Formula  Symmetry  Functional  Average electron effective mass [m0]
C₈H₂Mn₂O₆  R3̄  ML-HSE06 with spin-orbit coupling where it matters, over all directions  7.8
KCr3I6BrCl2  P-31m  ML-r²SCAN+U+rVV10  2.9
BrCl₃CuZn  P1  ML-r²SCAN+U+rVV10  15.4
magnesium dibromide  P4₂/mnm  ML-r²SCAN+rVV10  0.30
IrLiO₆Y₂  P2₁/c  ML-r2SCAN meta-GGA  8.9
KO₅SnV  Pna2₁  ML-r2SCAN meta-GGA  6.3
Br₆GaHfLi  P3̄1c  ML-r²SCAN+rVV10  1.78
B₂₄CCa₂  P4̄n2  ML-r2SCAN meta-GGA  0.49
F₆MgRh  C2/m  ML-r²SCAN+rVV10  21.4
AsBO₄  I4₁/amd  ML-r2SCAN meta-GGA  0.51
cesium tetrabromomanganate  P2₁/c  ML-r²SCAN+rVV10  0.48
FeO₃Rb₂  C2/c  ML-r²SCAN+U  6.7
HfO₈Sn₃  P1̄  ML-r²SCAN+rVV10  0.31
CuO₆Pt₂Rh  C2/m  ML-r²SCAN+U  1.88
CaN₄WZn₂  I4̄2m  ML-r2SCAN meta-GGA  0.61
KO₂PSe  P2₁/c  ML-r2SCAN meta-GGA  0.57